A fitted model's guesses for materials that may not exist

Within ML-HSE06 + spin-orbit coupling, the HgCdS (Hg content 43.75%)–InGaAs (In content 6.25%) heterointerface, coherently strained to (001)-oriented InP (remark: this method failed a lab check) is found to have a conduction band discontinuity ΔEc (positive if higher in In0.0625Ga0.9375As) of 0.50 eV.
the GaAs–Al0.375Ga0.625As0.8125P0.1875 heterointerface, coherently strained to (001)-oriented InP was studied in ML-HSE06 + spin-orbit coupling (remark: this method failed a lab check), where its conduction band discontinuity ΔEc (positive if higher in Al0.375Ga0.625As0.8125P0.1875) equals 0.40 eV.